Wherever a method is named below, the value is a machine-learned estimate of what it would give, not a calculation or measurement. Some random noise has been added.

Method: ML-HSE06; property: binding energy Eb (neutral defects, energy released on pairing); structure: copper in an interstitial position complexed with hydrogen in an interstitial position in diamond cubic silicon; value: 0.77 eV.
For B at an interstitial site added to a vacancy with four S on neighbouring lattice sites in silicon-I (remark: all defects neutral), the binding energy of the added interstitial at the ML-HSE06 level of theory is about 1.6 eV.
The table lists the ML-HSE06 binding energy (neutral pair from neutral constituents, > 0 is attractive) for a carbon interstitial defect adjacent to a substitutional indium impurity in Ge as 0.48 eV.
Property: neutral-interstitial binding energy; system: the defect in Si made by adding interstitial W to a vacant site bordered by one S in substitutional positions; ML-HSE06 value: 2.6 eV.
For the relaxed adhesion energy (work per area to split the interface, minimized over which surface keeps the impurity) of Li(110) on ZnO(10-10) with Mn at 1.08 monolayer coverage trapped beneath the film (remark: not checked against measurements), ML-r²SCAN yields 1.29 J/m^2.
Within the ML-HSE06 approximation, the trap binding energy (last interstitial only, all species neutral, positive if trapped) for an interstitial Au atom trapped by a dopant-vacancy complex of composition GaV in diamond cubic silicon takes the value 5.43 eV.
We consider copper at an interstitial site paired with iron at an interstitial site in 2H-WSe2 (P63/mmc), for which the ML-HSE06 binding energy (positive if they attract) (between neutral defects) is 0.43 eV.
Our ML-r²SCAN estimate of the segregation energy (final minus initial energy as the dopant leaves the semiconductor interior for the best interface site) for the Ag_i defect where Zr2Cu meets Si(111) (remark: an idealized interface) is -1.9 eV.
Entry for the vacancy-centred Al3V cluster in diamond-cubic Ge (Fd-3m) with an extra Ag atom between lattice sites attached: ML-HSE06 interstitial binding energy (relative to the existing neutral cluster and a distant neutral interstitial, positive if bound) = 3.27 eV.
ML-HSE06 puts the pairing energy for neutral pair from neutral constituents (positive = bound) for Li on B's site next to interstitial H in h-BN (P63/mmc) at 5.85 eV.
ML-r²SCAN puts the interface segregation energy (referenced to the dopant inside the semiconductor, negative if the best interface site attracts it) for the S interstitial at the Mo/Ge(110) interface (remark: an idealized interface) at about -2.36 eV.
The ML-r²SCAN segregation energy for the W interstitial at the interface of Si(111) with an overlayer of TiN (remark: an idealized interface) is -2.71 eV.
ML-HSE06 binding energy of the complex (positive = bound) for neutral defects for interstitial Na next to interstitial Zr in zinc-blende SiGe (F-43m, an ordered alloy): about 1.2 eV.
Q: What is the ML-r2SCAN+rVV10 work of separation after relaxation for the Pt3Sn(111)/O-terminated PdCoO2(0001) junction incorporating F at a dose of 6.7e14 cm^-2 (remark: this method has passed no lab check, and failed one on pairs that react)? A: about 0.6 J/m^2.
In this work, the segregation energy (minimum dopant energy over interface sites minus its energy within the semiconductor) for the a-HfO2/Ge(001) interface with Sn substituting for Ge (remark: an idealized interface; a learned potential made the glass) at the ML-r²SCAN level is about -0.4 eV.
Result for substitutional Bi located at the Si(110)/HfGe2 boundary (remark: an idealized interface), ML-r²SCAN level, segregation energy (energy change on moving the dopant from inside the semiconductor to its most stable interface site): -1.1 eV.
